compound; symmetry; theory; interband contribution to ε_2 at 3 eV
orthorhombic ScPdCoIn₅; Imm2; ML-DFT-r2SCAN; 17.9
orthorhombic VNi₂; Immm; ML-DFT-r2SCAN; 28.0
monoclinic Zr₇NiPd₃Au₃₅; C2/m; ML-DFT-r2SCAN; 14.6
hexagonal YIr₃B₂; P6/mmm; ML-DFT-r2SCAN; 15.6
cubic TiNiFeAl; F4̄3m; ML-DFT-r2SCAN; 19.4
trigonal La₂Sc₂Al₃CuAg₂; P3m1; ML-DFT-r2SCAN; 9.7
hexagonal ZrMgTl; P6̄2m; ML-DFT-r2SCAN; 15.3
Ba4Nb3O10; C2221; ML-DFT-r2SCAN; 0.403
tetragonal NbNSi₂As₂; P4/n; ML-DFT-r2SCAN; 13.1
orthorhombic Ca₃Ga₂Fe₄Cu₉; Cmm2; ML-DFT-r2SCAN; 9.4
Ba4Nb3VO12; P-43m; ML-r2SCAN+U; 0.662
tetragonal ScHfSnAl; P4mm; ML-DFT-r2SCAN; 15.2
tetragonal NdGaGe; P4/nmm; ML-DFT-r2SCAN; 15.8
tetragonal LaPd₃In₄; P4/mmm; ML-DFT-r2SCAN; 9.2
Zr3Rh2PdZn2Ga; Amm2; ML-DFT-r2SCAN; 15.1
orthorhombic PrMg₄; Immm; ML-DFT-r2SCAN; 8.6
La2GaIn; P4/mmm; ML-DFT-r2SCAN; 10.0
cubic RuGe; Fd3̄m; ML-DFT-r2SCAN; 15.5
hexagonal CaMn₃Ge₂; P6₃/mmc; ML-DFT-r2SCAN; 10.2
orthorhombic Hf₃GeN; Cmmm; ML-DFT-r2SCAN; 13.2
orthorhombic Zr₃Zn; Immm; ML-DFT-r2SCAN; 15.9
trigonal Ba₂PtIn₆; P3̄m1; ML-DFT-r2SCAN; 10.9
tetragonal Rb₇Rh₃; P4̄m2; ML-DFT-r2SCAN; 5.13
orthorhombic Sc₆Zn₅In; Immm; ML-DFT-r2SCAN; 12.4